* Sr(10-11)/Sr$_2$Ta$_2$O$_7$(010): ML-r2SCAN+rVV10 with HSE06 band edges (remark: this method failed a lab check) electron barrier 0.0 eV